Machine-learning estimates for possibly hypothetical materials (not calculations)

With ML-r²SCAN, we obtain for Ta<sub>2</sub>CoRh<sub>3</sub> (#216) a lowest plasmon of 12.9 eV.
Calculations on Ir<sub>5</sub>Al (#12) with ML-r²SCAN yield an interband ε2 (1.25 eV) of 54.9.
Calculations on Na2SnF6 (P-3m1) (at 300 K) with ML-r²SCAN yield a frequency below which heat is carried (90%) of 256 cm-1.
With ML-r²SCAN, we obtain for Sr<sub>4</sub>TiN<sub>4</sub> (#166) a density of 4.46 g/cm³.
With ML-r²SCAN, we obtain for AgBa$_2$N (No. 5) a cohesive energy of 3.39 eV/atom.
With ML-r²SCAN, we obtain for Cl<sub>6</sub>C<sub>2</sub>AsS<sub>3</sub> (#12) an elastic constant (C13) of 6 GPa.
With ML-r²SCAN, we obtain for Ba<sub>4</sub>MnGaHfSbO<sub>12</sub> (#105) a net moment of 0.001 μB per atom.
With ML-r2SCAN + SOC, we obtain for YAg<sub>3</sub>Se<sub>3</sub> (#2) a valence spin splitting coefficient α of 0.0000 eV Å.
Calculations on Ba<sub>11</sub>Cd<sub>8</sub>Bi<sub>14</sub> (#12) with ML-r²SCAN yield an interband ε2 (0.5 eV) of 4.7.
Calculations on MgCdCo<sub>4</sub>S<sub>8</sub> (#216) with ML-HSE06 yield an estimated least direct gap of 2.44 eV.
With ML-r2SCAN+U, we obtain for CdGaF<sub>6</sub> (#147) a mean phonon frequency of 246 cm-1.
With ML-r²SCAN, we obtain for Mg<sub>2</sub>Mn<sub>3</sub>O<sub>8</sub> (#12) an electron polaron binding of 178 meV.
With ML-r2SCAN+rVV10 shifted to the HSE06 gap, we obtain for Mg<sub>3</sub>Bi<sub>2</sub>Se<sub>6</sub> (#216) an estimated onset above band gap of 0.241 eV.
With ML-r2SCAN+rVV10, we obtain for Al (100) deposited on Ir (110) a contact potential of -0.74 eV.
With ML-r²SCAN, we obtain for Ca<sub>3</sub>Pd<sub>2</sub>Ag<sub>2</sub> (#65) a lowest plasma frequency of 4.37 eV.
Calculations on La<sub>2</sub>MgBi (#123) with ML-r2SCAN+rVV10 yield an interband ε2 (1 eV) of 25.9.